Surrogate-model predictions

When S interstitial migration in polar orthorhombic hafnium oxide (q = 0) is calculated with estimated r²SCAN, the migration barrier is 0.95 eV.

When the Ni–H complex (Ni_i–H_i) in cubic indium oxide is calculated with ML-HSE06, the binding energy (positive if they attract) (H_i(+1) + Ni_i(0) → H_i–Ni_i(+1)) is 0.27 eV.